glassy niobium lanthanum silicon oxide (La/(Nb+La+Si) = 0.1, Si/(Nb+La+Si) = 0.09); ML-r2SCAN+rVV10 (remark: a learned potential made the glass); formation energy E_f: -2.95 eV per atom
glassy Si–Se (12 at.% Si and 88 at.% Se); ML-r2SCAN+rVV10 (remark: a learned potential made the glass); formation energy E_f: -0.08 eV per atom
glassy SiMgBOx (Si:Mg:B = 39:34:27); ML-r2SCAN+rVV10 (remark: a learned potential made the glass); formation energy E_f: -2.86 eV per atom
amorphous Si62Fe19Y19 oxide; ML-r2SCAN+rVV10 (remark: a learned potential made the glass); formation energy E_f: -3.02 eV per atom